Estimates, from a fitted model

Columns: ML-estimated band gap [eV]; ML-estimated rigidity modulus [GPa]; ML-estimated formation enthalpy [eV/atom]; ML-estimated volume per atom [Å³ per atom]; ML-estimated Debye characteristic temperature [K]
SrP₂V₂O₁₁ 2.4 47 -2.64 12.2 510
NdPO₃ 5.1 47 -3.19 13.4 400
RbZn0.97Mn0.03F3 7.0 39 -2.88 14.1 390
Cd₂YInTe₅ 1.2 15 -0.77 32 170
Hf₀.₉₅W₀.₀₅ZrO₄ [No. 14] 4.8 100 -3.80 11.6 520
YHO2 5.8 50 -2.92 11.1 470
Hf₀.₉Ti₀.₁O₂ 4.1 100 -3.76 11.4 470
HoAs₄HO₁₂ 4.8 35 -1.83 12.7 380
AgBSe2 2.8 20 -0.17 19.1 210
ZnIn₂Se₀.₄₆Te₃.₅₄ 1.4 17 -0.50 32 180
Cs₂.₉K₀.₁P [No. 225] 1.1 5.4 -0.40 43 110
As16H8N2Cl2O2 2.0 11 -0.17 18.4 200
YTlO₃ 2.6 52 -2.40 14.6 350
Al₂Li₂Se₅ 2.9 15 -1.15 23 230
Mn₀.₉₈Ba₀.₀₂Ga₂S₄ 3.5 24 -0.98 22 300
BaAg2Te1.5S0.5 1.4 16 -0.93 28 160
C₁₆Li₈Cl₂N₂O₂ 2.3 15 -0.42 12.1 390
Li₆.₅₈Tl₀.₄₂Ta₃S₁₁ [No. 2] 2.1 21 -1.28 19.2 260
SrFe₂Sb₂ 0.11 24 -0.42 23 210
InLa(SI)₂ 2.6 14 -1.44 32 170
Na₀.₉₈Li₀.₀₂B₃P₂S₁₀ [No. 88] 3.4 11 -0.54 22 260
Pb₀.₉₁Ba₀.₀₉TiO₃ 3.6 47 -2.59 12.9 320
Li₂Te₀.₄S₀.₆ 3.4 26 -1.39 18.6 390
LiFeCu₃Te₄ 0.49 16 -0.28 23 190
CsIn(SiSe3)2 2.4 11 -0.82 29 170
SrP₂PdS₈ 2.0 12 -0.70 24 230
Fe(BrO3)3 2.5 18 -0.25 14.8 270
Na₀.₀₅K₀.₉₅Nb₃Se₂O₁₂ 3.5 32 -2.15 14.8 350
Se2As 1.7 11 -0.11 26 170
Dy6Ni(GeS7)2 2.0 34 -1.68 21 300
K₂SrV₄S₁₂ 1.3 13 -1.14 23 230
KNa₂As 1.0 14 -0.53 26 270